Crystal	Space group	Functional	Remark	Result
film of ThNi2(10-10) on bismuth germanate (110)	-	ML-r2SCAN+rVV10 with HSE06 band edges	this method failed a lab check	electron barrier 1.52 eV
USc5C5	C2/m, #12	ML-r2SCAN	-	predicted band gap 0.00 eV